CsSbSe₂ [C2/c, #15]
functional: ML-r2SCAN+rVV10
hole mass: 1.78 m_e